Machine-learning estimates for materials that may not exist (not first-principles results).

Im-3m Na(100) on P4/mmm TaCo(101) by ML-r²SCAN+rVV10 -> contact potential difference Φ(Na) − Φ(TaCo) -1.91 eV
hexagonal Mg(0001)/orthorhombic NiSi(011), fit 4 by ML-r²SCAN+rVV10 -> contact potential difference Φ(Mg) − Φ(NiSi) -0.89 eV
hexagonal Nb3Se4(10-10)/orthorhombic TaNi3(010) by ML-r²SCAN+rVV10 -> contact potential difference Φ(Nb3Se4) − Φ(TaNi3) -1.00 eV
D88 Ti5Si3(10-10)/hexagonal Hf2S(0001) by ML-r²SCAN+rVV10 -> contact potential difference Φ(Ti5Si3) − Φ(Hf2S) -0.62 eV
P4/mmm TiAlN2(001) [rock salt (100)] on P63/mmc Ru(10-10) by ML-r²SCAN+rVV10 -> contact potential difference Φ(TiAlN2) − Φ(Ru) -3.16 eV
cubic Mo3Ge(111)/hexagonal Ta2GaC(0001) by ML-r²SCAN+rVV10 -> contact potential difference Φ(Mo3Ge) − Φ(Ta2GaC) -0.81 eV
I4/m Ti5Te4(100) on Pm-3m TiRe(110) by ML-r²SCAN+rVV10 -> contact potential difference Φ(Ti5Te4) − Φ(TiRe) -1.01 eV
Fddd TiSi2(111) on I4/mcm Cr5B3(112) by ML-r²SCAN+rVV10 -> contact potential difference Φ(TiSi2) − Φ(Cr5B3) -0.31 eV